Machine-learning estimates, not calculations

compound	symmetry	case	functional	result
beta-Si3N4	P63/m	complex of a P_Si substitution and an extra, interstitial chromium atom	ML-estimated HSE06	binding energy (Fermi level at the valence band's top) -1.54 eV
zinc-blende SiGe	F-43m	V_Si-Cu_i pair, an ordered alloy	estimated HSE06	Fermi-level-dependent binding energy at mid-gap 1.44 eV
CuAu-I ordered InGaAs2	P-4m2	Sn substituting for Ga as a nearest neighbour of the Ni_i defect, an ordered alloy	ML-HSE06	binding energy with pair and constituents neutral 0.06 eV
rutile GeO2	-	vacant O site adjacent to an extra Li atom between lattice sites	estimated HSE06	binding energy in the neutral charge state 0.69 eV